# Predictions of a model fitted to DFT (not calculations)

* monoclinic GaCa3Ni2 in C2/m: ML-r²SCAN+rVV10 G 17.1 GPa
* ZnCdS2 in P3m1: ML-r²SCAN and PBEsol+U electronic dielectric constant 5.90
* ZrRuAs in P-62m, (10-12) surface: ML-RPBE adsorption energy of atomic hydrogen at the GGA-RPBE level -0.87 eV
* monoclinic Sn3MoO6 in C2/c: ML-HSE06 hybrid DFT estimated VBM–CBM gap 2.22 eV